# Estimates from a network trained on simulations for materials that may not exist

ML-r2SCAN meta-GGA run on stack with a mixed oxide of boron (50%) and niobium (50%) between amorphous SiO2 and amorphous HfO2 (remark: a learned potential made the glass; this method failed a lab check; the HfO2 is largely crystalline) finished: gate threshold voltage shift = -0.192 V
ML-r2SCAN meta-GGA run on amorphous SiO2/HfO2 with an oxide layer of 50% Be and 50% Y (remark: a learned potential made the glass; this method failed a lab check; the HfO2 is largely crystalline) finished: gate threshold voltage shift = -0.192 V
ML-r2SCAN meta-GGA run on stack with a mixed oxide of lanthanum (75%) and radium (25%) between amorphous SiO2 and amorphous HfO2 (remark: a learned potential made the glass; this method failed a lab check; the HfO2 is largely crystalline) finished: gate threshold voltage shift = -0.808 V
ML-r2SCAN meta-GGA run on stack with a mixed oxide of titanium (75%) and lead (25%) between amorphous SiO2 and amorphous HfO2 (remark: a learned potential made the glass; this method failed a lab check; the HfO2 is largely crystalline) finished: gate threshold voltage shift = -0.296 V